formula & space group & functional & remark & result \\
\hline
Hf2PNSe & P21/m & ML-r²SCAN & - & rigidity modulus 54 GPa \\
Zn3BeO4 & Pmn21 & ML-r²SCAN & - & predicted energy gap 2.2 eV \\
P63/mmc Tm(0001) on I41/amd ThSiO4(110) & - & ML-r²SCAN+rVV10 & this method failed a lab check & work of separation 1.8 J/m² \\
silver antimony selenide & P6₃mc & ML-r²SCAN & - & rigidity modulus 13 GPa \\